All values below are estimates from a machine-learned model of what the named method would give, not calculations or measurements. Some random noise has been added.

Q: What is the estimated r2SCAN+rVV10 film-substrate work of separation (including relaxation, with the impurity remaining on the surface where it is more stable) for an interface holding 3.7e14 atoms/cm² of Zr between NiAl(110) and Ta-ended Ta2B(001) (CuAl2 structure) (remark: this method has passed no lab check, and failed one on pairs that react)? A: 2.4 J/m2.
At the estimated HSE06 level, the interstitial trapping energy for the complex formed when the Mn_i defect joins a vacancy with four Bi on neighbouring lattice sites in Si (remark: all defects neutral) is about 0.8 eV.
Property: work of separation (relaxed separated slabs minus the joined interface, per unit area, with the impurity on its preferred side); system: Tl(0001) deposited over 13.1 atoms/nm² of Cl on Ti-ended 211 MAX-type Ti2AlN(0001) (remark: not checked against measurements); estimated r2SCAN value: 0.1 J/m2.
Question: For La substituting for Ti and substitutional Zr on the Sr site in adjacent positions in the tetragonal SrTiO3 lattice, what is the pairing energy (isolated neutral defects minus neutral pair, positive if bound) in estimated HSE06? Answer: 4.1 eV.
In the case of germanium with Na at an interstitial site sitting right next to the Pt_Ge substitutional defect, the binding energy (energy released when two neutral defects form a neutral pair) from estimated HSE06 is about 1.0 eV.
Applied to a single Mn interstitial located at the SiGe(001)/NiSi2 boundary (remark: an idealized interface), estimated r2SCAN gives the interface segregation energy as about -3.83 eV.
